However they are worded, all statements below give machine-learned estimates of the named method's results, not calculations or measurements. Some random noise has been added.

The estimated r2SCAN functional places the interfacial segregation energy for substitutional Si at an interface site in the Y3Si5 (AlB2 type with ordered vacancies)/Ge(111) stack (remark: an idealized interface) at about 0.10 eV.
When Ge (Fd-3m) containing a single Y atom replacing Ge and the N_i defect as nearest neighbours is treated with estimated HSE06, the neutral-state binding energy is about 2.3 eV.
Based on estimated r2SCAN, the relaxed adhesion energy (work per area to split the interface, minimized over which surface keeps the impurity) for an interface holding F at an areal density of 5.3 nm^-2 between Ni(001) and BiOCl(001) (matlockite structure) (remark: not checked against measurements) is estimated at about 0.22 J/m2.
We report the estimated r2SCAN interface segregation energy (referenced to the dopant inside the semiconductor, negative if the best interface site attracts it) for the MoNi3/Si(110) heterointerface hosting interstitial vanadium (remark: an idealized interface) as -2.1 eV.
Modelling interstitial Ru at the boundary between Ge(110) and a film of NbSi2 (remark: an idealized interface) with estimated r2SCAN, one finds that the best-site segregation energy is -3.0 eV.
At the estimated r2SCAN level, the segregation energy (final minus initial energy as the dopant leaves the semiconductor interior for the best interface site) for substitutional Zn on the Ge site at the buried interface of Sc5Si3-covered Ge(001) (remark: an idealized interface) is about -1.2 eV.
Property: pair dissociation energy (energy needed to split the neutral pair into isolated neutral defects); system: a defect pair in germanium with substitutional vanadium on the Ge site next to the Hf interstitial; estimated HSE06 value: about 1.81 eV.
Our estimated HSE06 estimate of the association energy (energy released on pairing, with all species neutral) for one Si atom in place of a host N atom and F on the N sublattice on neighbouring sites in bulk hexagonal BN is 4.4 eV.
